These calculated values have been blurred a little, so none is exact

approximate HSE06 run on wurtzite GaN, substitutional Zn on the Ga site and a single F interstitial on neighbouring sites (remark: Zn_Ga–F_i can rearrange into a lower defect; F_i can rearrange into a lower defect) finished: binding energy of the complex formed via Zn_Ga(-1) + F_i(+1) → Zn_Ga–F_i(0) = 1.21 eV